Neural-network predictions (not simulated directly).

| formula | symmetry | method | result |
|---|---|---|---|
| As₂Bi₉Sr₃Zr | I4₁32, No. 214 | ML-r²SCAN | root-mean-square Fermi velocity 4.85 ×10⁵ m/s |
| Ag₂BaGeS₃Se | P1, No. 1 | ML-r2SCAN+rVV10 and r2SCAN | maximum shear piezoelectric coefficient d 12.0 pC/N |